Crystal & Method & Barrier height for holes going from ScF$_3$ to CuAlO$_2$ [eV] \\
\hline
ScF$_3$(110) on top of hexagonal CuAlO$_2$(11-20) & ML-r2SCAN+rVV10 with HSE06 band edges & -4.91 \\